Machine-learning estimates, not calculations

formula  symmetry  case  functional  result
4H-SiC  -  Zn replacing a C atom beside C substituting for Si  ML-HSE06  energy released by the reaction C_Si(0) + Zn_C(+1) → C_Si–Zn_C(+1) 2.18 eV
alpha-Al2O3  R-3c  Si-on-Al substitution as a nearest neighbour of the Mo-on-Al substitution  ML-predicted HSE06  binding energy of the +1 complex 0.12 eV
polar orthorhombic HfO2  -  nearest-neighbor pair of a K_i interstitial and a selenium atom occupying an oxygen site  surrogate HSE06  fixed-charge binding energy for Se_O(0) + K_i(-1) → Se_O–K_i(-1) 0.61 eV